Neural-network predictions for real and hypothetical materials (not first-principles results).

Ta7Ti6SiSe20 in F-43m by ML-r2SCAN → F$_{vib}$(100 K) 29 meV atom⁻¹